Machine-learning estimates, not calculations

α-Ga (100)/tetragonal CuMnAs (001) stack by surrogate r2SCAN+rVV10 -> work of separation 2.41 J/m²
orthorhombic copper monotelluride (001)/cubic cobalt monosilicide (111) stack by surrogate r2SCAN+rVV10 -> work of separation 1.39 J/m²
Pm-3m KTaO3(110) on R-3m RbNdSe2(10-11) by surrogate r2SCAN+rVV10 -> work of separation 0.6 J/m²
β′-TaRu (110)/cubic cadmium telluride (110) stack by surrogate r2SCAN+rVV10 (remark: this method failed a lab check: work of separation) -> work of separation 1.79 J/m²
rocksaline MgMoN2 (0001)/tetragonal tin dioxide (100) stack by surrogate r2SCAN+rVV10 -> work of separation 2.4 J/m²
tetragonal Ag2BaGeS4 (110)/M-LiTa3O8 (110) stack by surrogate r2SCAN+rVV10 -> work of separation 0.59 J/m²
monoclinic cobalt monogermanide (001)/monoclinic Pd7Se2 (001) stack by surrogate r2SCAN+rVV10 -> work of separation 3.52 J/m²
hexagonal magnesium (0001)/orthorhombic iron monoboride (110) stack by surrogate r2SCAN+rVV10 -> work of separation 1.77 J/m²
orthorhombic IrGe (001)/bcc molybdenum (110) stack by surrogate r2SCAN+rVV10 -> work of separation 4.26 J/m²
Pm-3m ThRh3(111) on P3121 GeO2(10-10) by surrogate r2SCAN+rVV10 (remark: this method failed a lab check: work of separation) -> work of separation 3.35 J/m²
trigonal tantalum hemicarbide (0001)/L12 NbIr3 (111) stack by surrogate r2SCAN+rVV10 -> work of separation 6.08 J/m²
L10 platinum manganese (101)/Heusler Co2MnSn (111) stack by surrogate r2SCAN+rVV10 -> work of separation 3.73 J/m²
orthorhombic Hf3AlN (021)/tetragonal tin (101) stack by surrogate r2SCAN+rVV10 -> work of separation 2.62 J/m²
interface between cerium (001) and B-ended aluminium diboride-type zirconium diboride (0001) by surrogate r2SCAN+rVV10 (remark: this method has passed no lab check, and failed one on pairs that react) -> work of separation 5.17 J/m²
tetragonal Ta3B2 (111)/CsCl-type TbZn (100) stack by surrogate r2SCAN+rVV10 -> work of separation 3.82 J/m²
tetragonal dinickel boride (101)/tetragonal copper(I) sulfide (101) stack by surrogate r2SCAN+rVV10 (remark: this method failed a lab check: work of separation) -> work of separation 2.38 J/m²
tetragonal zirconia (001)/orthorhombic Rb2Se3 (010) stack by surrogate r2SCAN+rVV10 -> work of separation 0.49 J/m²
hexagonal niobium nitride (10-10)/cubic lithium sulfide (110) stack by surrogate r2SCAN+rVV10 (remark: this method failed a lab check: work of separation) -> work of separation 0.71 J/m²
monoclinic zirconium triselenide (001)/chalcopyrite silver indium telluride (110) stack by surrogate r2SCAN+rVV10 -> work of separation 0.23 J/m²
A15 Nb3Te (100)/cubic hafnium oxide (110) stack by surrogate r2SCAN+rVV10 (remark: this method failed a lab check: work of separation) -> work of separation 2.55 J/m²
hexagonal zinc (0001)/cubic ZrRh3 (100) stack by surrogate r2SCAN+rVV10 -> work of separation 3.75 J/m²
Pnma TiSi(110) on P-3m1 TiSe2(0001) by surrogate r2SCAN+rVV10 -> work of separation 0.89 J/m²
triclinic HZO (110) [baddeleyite (110)]/tetragonal barium hydride iodide (001) stack by surrogate r2SCAN+rVV10 -> work of separation 0.32 J/m²
I4/mmm TiAl3(112) on Cmcm YGe(001) by surrogate r2SCAN+rVV10 -> work of separation 1.94 J/m²